formula & method & remark & electron Schottky barrier [eV] \\
\hline
Ta₅As₄/gallium nitride (0001) contact & ML-r2SCAN with HSE06 band edges & this method failed a lab check & 0.6 \\
zirconium monogermanide/beryllium telluride (001) contact & ML-r2SCAN with HSE06 band edges & this method failed a lab check & 1.5 \\
Mo₃Os/silicon(110) contact, with Zn segregated at the interface & ML-r2SCAN with HSE06 band edges & this method failed a lab check & 0.5 \\
Hf₂Au/c-BN(110) contact & ML-r2SCAN with HSE06 band edges & this method failed a lab check & 3.2 \\
AuGa/silicon(110) contact & ML-r2SCAN with HSE06 band edges & this method failed a lab check & 0.7 \\
scandium dodecaboride/β-Ga₂O₃(100) contact & ML-r2SCAN with HSE06 band edges & this method failed a lab check & 0.1 \\
Ni₂In/zinc oxide (101̄0) contact & ML-r2SCAN with HSE06 band edges & this method failed a lab check & 0.1 \\
ScAu/gallium phosphide (110) contact & ML-r2SCAN with HSE06 band edges & this method failed a lab check & 1.0 \\
CaGe/gallium nitride (0001̄) contact & ML-r2SCAN with HSE06 band edges & this method failed a lab check & 1.2 \\
tantalum ditelluride/InAlAs₂(110) contact & ML-r2SCAN with HSE06 band edges & this method failed a lab check & 0.7 \\
hafnium dihydride/InAlAs₂(110) contact & ML-r2SCAN with HSE06 band edges & this method failed a lab check & 0.4 \\
Au₃Cu/AlGaN₂(0001) contact & ML-r2SCAN with HSE06 band edges & this method failed a lab check & 1.7 \\
trinickel boride/gallium nitride (101̄0) contact & ML-r2SCAN with HSE06 band edges & this method failed a lab check & 1.0 \\
Y5Sn3 on InAs(001) & ML-r2SCAN with HSE06 band edges & this method failed a lab check & -0.6 \\
Hf₃Ge₂/aluminum nitride (0001̄) contact & ML-r2SCAN with HSE06 band edges & this method failed a lab check & 2.6 \\
ZrOs on Si(111) & ML-r2SCAN with HSE06 band edges & this method failed a lab check & 0.3 \\
ZrNi₂Ga/InGaAs₂(110) contact & ML-r2SCAN with HSE06 band edges & this method failed a lab check & -0.2 \\
NiAs on c-BN(110) & ML-r2SCAN with HSE06 band edges & this method failed a lab check & 2.8 \\
TaRu/gallium antimonide (110) contact & ML-r2SCAN with HSE06 band edges & this method failed a lab check & 0.3 \\
PdSn/4H-SiC(0001) contact & ML-r2SCAN with HSE06 band edges & this method failed a lab check & 1.5 \\
Y5Ge3 on GaP(110) & ML-r2SCAN with HSE06 band edges & this method failed a lab check & 1.0 \\
NiSi on SiGe(110) & ML-r2SCAN with HSE06 band edges & this method failed a lab check & 0.7 \\
cobalt distannide/InGaP₂(110) contact & ML-r2SCAN with HSE06 band edges & this method failed a lab check & 0.9 \\
MgIr₂/silicon(111) contact & ML-r2SCAN with HSE06 band edges & this method failed a lab check & 0.6 \\